| compound | functional | interface energy E$_{int}$ [J m-2] |
|---|---|---|
| β-Ga$_{2}$O$_{3}$(100) with a NiSi$_{2}$ overlayer | ML-r2SCAN | 0.50 |
| ZnTe(001) with a Mg$_{2}$La overlayer | ML-r2SCAN | -1.33 |
| NbRh3 on AlP(001) | ML-r2SCAN | 0.47 |
| ZnO(000$\bar{1}$) with a Zr$_{5}$Si$_{3}$ overlayer | ML-r2SCAN | -2.88 |
| AlGaSb$_{2}$(001) with an YNi overlayer | ML-r2SCAN | -0.75 |
| Si(111) with a ScNiGa$_{2}$ overlayer, with interfacial S | ML-r2SCAN | 0.19 |
| AlGaN$_{2}$(10$\bar{1}$0) with a PdTe overlayer | ML-r2SCAN | 1.78 |
| Zr5Ge3 on AlGaN2(000-1) | ML-r2SCAN | 0.81 |
| 6H-SiC(0001) with a Mo$_{3}$Ge overlayer | ML-r2SCAN | 2.10 |
| VSi2 on AlP(001) | ML-r2SCAN | 1.82 |
| Cd$_{2}$SeTe(001) with a MoB overlayer | ML-r2SCAN | 1.83 |
| InAlAs$_{2}$(001) with a VIr$_{3}$ overlayer | ML-r2SCAN | 1.16 |
| H-terminated diamond(111) with a CrB overlayer | ML-r2SCAN | 2.49 |
| In$_{2}$AsP(110) with an Er overlayer | ML-r2SCAN | -3.71 |
| InAlAs$_{2}$(001) with a NiSb overlayer | ML-r2SCAN | 0.90 |
| InAlAs$_{2}$(001) with a NbH$_{2}$ overlayer | ML-r2SCAN | 0.99 |